Surrogate-model predictions

crystal & symmetry & case & functional & result \\
\hline
c-boron nitride & - & As-H pair (As(N)–Hᵢ) & ML-estimated HSE06 & Eb (p-type limit, EF = Ev, positive if bound) -0.38 eV \\
monoclinic hafnia & P2₁/c & Li-Li pair (Li(Hf)–Liᵢ) & surrogate HSE06 & Eb (neutral defects, positive if bound) 5.54 eV \\
2H-tungsten diselenide & - & Mo-S pair (Mo(W)–S(Se)) & ML-predicted HSE06 & Eb (n-type limit, EF = Ec, positive if bound) -0.07 eV \\
α-quartz silica & - & Cu-O pair (Cuᵢ–Oᵢ) & ML-predicted HSE06 & Eb (Cuᵢ¹⁺ + Oᵢ⁰ → (Cuᵢ–Oᵢ)¹⁺, positive if bound) 1.15 eV \\
cubic Y2O3 & Ia-3 & Sc on Y's site next to Te on O's site & estimated HSE06 & Eb (Sc(Y)¹⁺ + Te(O)⁴⁺ → (Sc(Y)–Te(O))⁵⁺, positive if bound) 0.62 eV \\
aluminum nitride & - & Ni-Te pair (Ni(Al)–Te(N)) & ML-estimated HSE06 & Eb (Ni(Al)²⁻ + Te(N)¹⁺ → (Ni(Al)–Te(N))¹⁻, positive if bound) 2.31 eV \\
rhombohedral LAO & - & Si-Y pair (Si(Al)–Y(La)) & ML-HSE06 & Eb (EF = Ev + Eg/2, positive if bound) 0.02 eV \\
4H-silicon carbide & - & N-Cu pair (N(C)–Cuᵢ) & ML-estimated HSE06 & Eb (N(C)¹⁺ + Cuᵢ¹⁻ → (N(C)–Cuᵢ)⁰, positive if bound) 1.1 eV \\
zinc oxide & - & Ga-Zr pair (Ga(Zn)–Zr(Zn)) & ML-estimated HSE06 & Eb (Ga(Zn)¹⁺ + Zr(Zn)²⁺ → (Ga(Zn)–Zr(Zn))³⁺, positive if bound) -0.87 eV \\
zinc-blende ZnSe & F-43m & Ga on Zn's site next to In on Zn's site & ML-predicted HSE06 & Eb (Ga(Zn)¹⁺ + In(Zn)¹⁺ → (Ga(Zn)–In(Zn))²⁺, positive if bound) -0.24 eV \\
indium phosphide & - & Se-Ta pair (Se(P)–Ta(In)) & surrogate HSE06 & Eb (n-type limit, EF = Ec, positive if bound) 0.3 eV \\
C & Fd-3m & Bi on C's site next to Mg on C's site & surrogate HSE06 & Eb (EF = Ev + Eg/2, positive if bound) 4.99 eV \\
alpha-Al2O3 & R-3c & C on O's site next to interstitial Be & estimated HSE06 & Eb (C(O)²⁻ + Beᵢ⁰ → (C(O)–Beᵢ)²⁻, positive if bound) 0.78 eV \\
silicon & - & Pd-Cr pair (Pd(Si)–Crᵢ) & surrogate HSE06 & Eb (Pd(Si)¹⁻ + Crᵢ¹⁺ → (Pd(Si)–Crᵢ)⁰, positive if bound) 1.36 eV \\
β-Ga2O3 & C2/m & Cl on O's site next to interstitial Fe & ML-estimated HSE06 & Eb (neutral defects, positive if bound) 0.02 eV \\
gallium arsenide & - & C-Mg pair (C(As)–Mg(Ga)) & estimated HSE06 & Eb (C(As)¹⁻ + Mg(Ga)¹⁻ → (C(As)–Mg(Ga))²⁻, positive if bound) -0.15 eV \\
beta-silicon nitride & P6₃/m & Ga-Y pair (Ga(Si)–Y(Si)) & ML-estimated HSE06 & Eb (Ga(Si)⁰ + Y(Si)⁰ → (Ga(Si)–Y(Si))⁰, positive if bound) 0.5 eV \\
2H-molybdenum disulphide & P6₃/mmc & W-Y pair (W(Mo)–Y(Mo)) & ML-estimated HSE06 & Eb (W(Mo)⁰ + Y(Mo)¹⁻ → (W(Mo)–Y(Mo))¹⁻, positive if bound) -0.04 eV \\
gallium nitride & - & Ag-Li pair (Ag(Ga)–Liᵢ) & ML-HSE06 & Eb (Ag(Ga)²⁻ + Liᵢ¹⁺ → (Ag(Ga)–Liᵢ)¹⁻, positive if bound) 1.43 eV \\
monoclinic ZrO2 & P21/c & interstitial Co next to interstitial N & ML-estimated HSE06 & Eb (Coᵢ⁰ + Nᵢ²⁻ → (Coᵢ–Nᵢ)²⁻, positive if bound) 0.53 eV \\
rutile germania & P4₂/mnm & Ge-Lu pair (Ge(O)–Lu(Ge)) & surrogate HSE06 & Eb (Ge(O)⁴⁺ + Lu(Ge)¹⁻ → (Ge(O)–Lu(Ge))³⁺, positive if bound) 2.7 eV \\
monoclinic ordered Hf₀.₅Zr₀.₅O₂ & Pc & vacancy-Mn pair (Va(O)–Mnᵢ), modeled as an ordered alloy & ML-estimated HSE06 & Eb (EF = Ev + Eg/2, positive if bound) 0.56 eV \\